These calculated values have been blurred a little, so none is exact.

Approximate HSE06 puts the transition level above valence band (+3/+2) for germanium incorporated on the lanthanum sublattice adjacent to germanium incorporated on the lanthanum sublattice in hexagonal lanthanum sesquioxide (remark: the host may rearrange around Ge_La–Ge_La(+3)) at about 1.5 eV.
If you need the electron barrier from the lower sheet into the upper for WSTe on WSSe, approximate r²SCAN+rVV10 with HSE06 band edges gives about 0.41 eV.
Question: For an indium vacancy adjacent to antisite phosphorus on the indium sublattice in zinc-blende indium monophosphide (remark: P_In–v_In can rearrange into a lower defect; v_In can rearrange into a lower defect), what is the binding energy (positive if they attract) (P_In(+2) + v_In(-3) → P_In–v_In(-1)) in approximate r²SCAN? Answer: about 1.84 eV.
For the orthorhombic Ga(001)/orthorhombic La$_{2}$TiO$_{5}$(001) interface (remark: this method failed a lab check: a barrier's change between two metals on one substrate), we find the approximate r²SCAN+rVV10 with HSE06 band edges electron barrier to be about 1.1 eV.
Here the transition level above valence band (-1/-3) for a nitrogen vacancy adjacent to silicon incorporated on the aluminum sublattice in wurtzite aluminium nitride is given by approximate r²SCAN as about 4.55 eV.
The transition level below conduction band (0/-1) that approximate HSE06 assigns to a sulfur vacancy adjacent to oxygen incorporated on the sulfur sublattice in molybdenite (moly disulfide) (P6$_{3}$/mmc) is about 0.3 eV.
In this work, the work of separation for Pbcn Rh2S3(001) on R-3m B6P(10-11) at the approximate r²SCAN+rVV10 level is about 3.26 J/m².
In this work, the hole barrier from the lower sheet into the upper for an YOBr/In2Se3-oct heterobilayer (remark: this method failed a lab check: barrier for holes) at the approximate r²SCAN+rVV10 with HSE06 band edges level is about 1.2 eV.
With exchange and correlation described by approximate r²SCAN, the segregation energy (from the interior of In0.5Ga0.5P) for the O-on-As or O-on-P substitutional defect at the interface of In$_{0.5}$Ga$_{0.5}$P on (001) GaAs (0.78 × 10¹⁴ atoms per square centimeter) is 0.0 eV.
For sample 21 of the junction between amorphous Ti$_{0.50}$(Si,Ge)0.50 and the underlying Si$_{0.5}$Ge$_{0.5}$ with one As atom in an interstice of the film (site 1, coordination shell of 2 Ti, 3 Ge and 1 Si), the approximate r²SCAN (VASP, relaxed) shift of the electron barrier is 0.18 eV.
According to approximate r²SCAN+rVV10 with HSE06 band edges, the conduction offset (film less substrate) for Pnma GdScO3(100) on P-43m Cu3NbS4(110) (remark: 4f levels left out) equals 2.49 eV.
Within approximate HSE06, the binding energy (positive if they attract) (between neutral defects) for phosphorus incorporated on the nitrogen sublattice adjacent to indium incorporated on the gallium sublattice in hexagonal gallium mononitride comes to -0.54 eV.
The approximate HSE06 prediction for the metastable transition level below conduction band (+1/0) of sulfur incorporated on the phosphorus sublattice adjacent to sulfur incorporated on the phosphorus sublattice in cubic gallium monophosphide (remark: the host may rearrange around S_P–S_P(0)) is about 0.95 eV.
In this work, the metastable transition level below conduction band (+3/+2) for sulfur incorporated on the oxygen sublattice adjacent to fluorine incorporated on the oxygen sublattice in monoclinic gallium sesquioxide at the approximate HSE06 level is about 2.33 eV.
Note that the approximate PBE0 transition level above valence band (+5/+2) for phosphorus incorporated on the silicon sublattice adjacent to nitrogen incorporated on the oxygen sublattice in hafnon (hafnium(IV) silicate) (remark: N_O–P_Si(+5) may not be converged) is 0.8 eV.
